Learned estimates of DFT results for materials that may not exist.

At the ML-r²SCAN+rVV10 level, a film of Ti(0001) on MgB₂(101̄1) (aluminium diboride type) (remark: this method failed a lab check) shows a work of separation of 3.94 J/m².
According to ML-r²SCAN+U, the (010) surface of LiMnF3 (Pc) (from the bulk band edges) has an ionization energy of 6.27 eV.
At the ML-r²SCAN+rVV10 with HSE06 band edges level, a film of LiCl(100) [Fm3̄m] on Bi₄Ge₃O₁₂(100) [I4̄3d] shows a valence offset (film less substrate) of -0.07 eV.
According to ML-OFR2, Hf₂Fe (Fd3̄m, #227) has an estimated band gap of 0.00 eV.